Estimated by a model fitted to DFT

Compound & Symmetry & Case & Method & Remark & Result \\
\hline
monoclinic HfO$_2$ & P2$_1$/c & Nb dopant on a Hf site neighboring a Ni dopant on a Hf site & ML-estimated hybrid DFT (HSE06) & shallow levels aren't counted & (2-/3-) CTL above the VBM 4.91 eV \\
HfZrO4 & Pc & W on Hf's site next to interstitial Cu, an ordered alloy & ML-predicted hybrid DFT (HSE06) & shallow levels aren't counted & (3+/2+) CTL below the CBM 2.63 eV \\
ZnSe & F-43m & Cr interstitial migration, zinc-blende, q = +1 & estimated DFT (r2SCAN) & - & migration barrier 0.49 eV \\
LiTaO3 & R3c & Sb migration by the interstitial mechanism, rhombohedral, charge -1 & ML-estimated hybrid DFT (HSE06) & - & migration barrier 0.8 eV \\
anatase (TiO$_2$) & - & N dopant on an O site neighboring a Cu interstitial & ML-hybrid DFT (HSE06) & - & pair binding energy (positive if bound) for n-type limit, E$_F$ = E$_c$ 0.44 eV \\
cubic diamond (C) & - & substitutional S neighboring a N interstitial & ML-hybrid DFT (HSE06) & shallow levels aren't counted & (+/0) CTL above the VBM 3.53 eV \\
ZrO$_2$ & P2$_1$/c & vanadium interstitial migration, monoclinic, q = +4 & ML-predicted DFT (r2SCAN) & - & migration barrier 2.21 eV \\
4H-SiC & - & Al dopant on a Si site neighboring a Fe interstitial & estimated hybrid DFT (HSE06) & shallow levels aren't counted & (+/0) CTL above the VBM 0.96 eV \\